Provenance: each value below was estimated by a machine-learned model emulating the named method, and none was calculated or measured. Some random noise has been added.

The ML-DFT (r2SCAN) work of adhesion (energy per area to part the interface into relaxed surfaces, leaving the impurity where the energy is lower) for a layer of W(110) on a substrate of LaAlO3(11-20) (rhombohedral perovskite type) with an amount of B equivalent to 2/3 ML sandwiched between them (remark: not checked against measurements) is 1.7 J/m2.
The film-substrate work of separation (including relaxation, with the impurity remaining on the surface where it is more stable) for Al(111) in contact with B-terminated HfB2(0001) (aluminium diboride type) across an interface containing Al impurities at 1.3e15 cm⁻² (remark: not checked against measurements), according to ML-DFT (r2SCAN), is 1.79 J/m2.
As for Sr-terminated SrHfO3(101) (orthorhombic perovskite type) coated with Co(0001), with 12.1 atoms of Ti per square nanometre at the boundary (remark: this method failed a lab check: a work of adhesion's change between two substrates), the film-substrate work of separation (including relaxation, with the impurity remaining on the surface where it is more stable) with ML-r²SCAN+rVV10 comes out at 1.44 J/m2.
For TiN(001) in contact with TiB(210) (FeB type) across an interface containing 10.2 C atoms per square nanometre (remark: not checked against measurements), ML-DFT (r2SCAN) gives the film-substrate work of separation (including relaxation, with the impurity remaining on the surface where it is more stable) as 0.3 J/m2.
Going by ML-r²SCAN+rVV10, the relaxed work of adhesion for the Sb(0001)-on-W2B(101) (CuAl2 type) interface carrying Cl at a coverage of 1.83 ML (remark: this method has passed no lab check, and failed one on pairs that react) should be 0.5 J/m2.
Q: What is the ML-r²SCAN+rVV10 relaxed work of separation (cost per unit area of detaching the film, with the impurity on the more favourable face) for an overlayer of Zn(0001) on AlF3(01-12) (rhombohedral trifluoride type) with 8.3 O atoms per square nanometre at the buried interface (remark: this method failed a lab check: a work of adhesion's change between two substrates)? A: about 0.4 J/m2.
Going by ML-DFT (r2SCAN), the relaxed work of separation for an overlayer of Os(0001) on PbF2(110) (fluorite type) with 5.1e14 C atoms per square centimetre at the buried interface (remark: not checked against measurements) should be about 0.1 J/m2.
This section concerns Cr(110) on TaC(110) (rock salt type) with O at 0.14 monolayer coverage trapped beneath the film (remark: not checked against measurements), whose film-substrate work of separation (including relaxation, with the impurity remaining on the surface where it is more stable) in ML-DFT (r2SCAN) is 4.2 J/m2.
The work of separation (relaxed, with the impurity staying on whichever surface gives the lower energy) that ML-DFT (r2SCAN) assigns to the Ni(111)/MgGa2O4(001) (spinel type) boundary decorated with 6.5 atoms/nm² of S (remark: not checked against measurements) is 0.1 J/m2.
The interfacial work of separation for an overlayer of Nb(110) on BaO-terminated BaTiO3(001) (cubic perovskite type) with C impurities at 1.3e15 cm⁻² at the buried interface (remark: this method failed a lab check: a work of adhesion's change between two substrates), according to ML-r²SCAN+rVV10, is 0.7 J/m2.
We report the ML-DFT (r2SCAN) film-substrate work of separation (including relaxation, with the impurity remaining on the surface where it is more stable) for Ni(111) on Si3N4(0001) (β-silicon nitride structure) with Cl at a coverage of 0.44 ML trapped beneath the film (remark: not checked against measurements) as about 0.2 J/m2.
The ML-DFT (r2SCAN) value of the work of separation for the Tl(0001)-on-TiC(001) (rock salt type) interface carrying 5.4e14 atoms/cm² of N (remark: not checked against measurements) is 0.8 J/m2.
Result for Cu(001)/TiN(001) (rock salt type) with O at a coverage of 0.62 ML between film and substrate (remark: not checked against measurements), ML-DFT (r2SCAN) level, work of separation (relaxed separated slabs minus the joined interface, per unit area, with the impurity on its preferred side): about 1.8 J/m2.
[ML-DFT (r2SCAN)] The work of separation after relaxation for the Cd(0001)-on-Al2O3(100) (β-gallia structure) interface carrying N at an areal density of 6.1 nm^-2 (remark: not checked against measurements) is about 0.0 J/m2.
The ML-r²SCAN+rVV10 prediction for the relaxed work of separation (impurity left on the energetically preferred surface) of Ag(111) on TaN(001) (rock salt structure) with C at a dose of 1.2e15 cm^-2 trapped beneath the film (remark: this method has passed no lab check, and failed one on pairs that react) is 2.12 J/m2.
